| Formula | Symmetry | Case | Theory | Tensile surface stress averaged over directions [N/m] |
|---|---|---|---|---|
| BaRhBiSb | No. 63 | (221) surface plane | ML-r2SCAN+rVV10 | 0.94 |
| CaBi2S4 | No. 166 | (0001) surface plane | ML-r2SCAN+rVV10 | 0.14 |
| CaIr2ZnB | No. 129 | (100) surface plane | ML-DFT-r2SCAN | 1.10 |
| Zn2Sn5Se4S4 | No. 1 | (1-10) surface plane | ML-r2SCAN+rVV10 | 0.22 |
| InCo2BiF12 | Aem2 | (100) surface | ML-r2SCAN+U | 0.35 |
| K2Pd(OH)6 | No. 148 | (10-11) surface plane | ML-DFT-r2SCAN | 0.20 |
| Na2Li2Al2O5 | No. 63 | (110) surface plane | ML-DFT-r2SCAN | -0.13 |
| SrFe3Au2 | No. 191 | (0001) surface plane | ML-DFT-r2SCAN | 0.85 |